Approximate values from a learned model for possibly hypothetical materials (not first-principles results)

ML-r²SCAN run on RuAgZn2 (R3m) finished: minimum principal-axis bare plasma energy ħω_p,min = 4.0 eV